Surrogate-model predictions

When K_i–N_O in baddeleyite-type HfO2 is calculated with surrogate HSE06 (remark: shallow levels aren't counted), the (3+/2+) level relative to the valence band maximum is 1.45 eV.